Estimated by a model fitted to DFT

TbMg (110)/HfRu (110) by estimated r2SCAN+rVV10 -> work of separation 2.97 J/m²
NbRh3 (100)/Pt2Si (112) by estimated r2SCAN+rVV10 -> work of separation 4.37 J/m²
P-62m TaN(10-10) on Cmcm CaAg(111) by estimated r2SCAN+rVV10 -> work of separation 2.89 J/m²
MoC (10-10)/ScPd3 (111) by estimated r2SCAN+rVV10 -> work of separation 3.86 J/m²
WC (10-11)/GaGeTe (0001) by estimated r2SCAN+rVV10 (remark: this method failed a lab check: work of separation) -> work of separation 1.14 J/m²
Fm-3m Rh2P(111) on P-3m1 SrZn2P2(0001) by estimated r2SCAN+rVV10 (remark: this method failed a lab check: work of separation) -> work of separation 2.28 J/m²
Pd (100)/tetragonal BaTiO3 (110) by estimated r2SCAN+rVV10 (remark: this method failed a lab check: work of separation) -> work of separation 1.3 J/m²
hexagonal Co (10-10)/Bi2O2S (110) by estimated r2SCAN+rVV10 (remark: this method failed a lab check: work of separation) -> work of separation 1.6 J/m²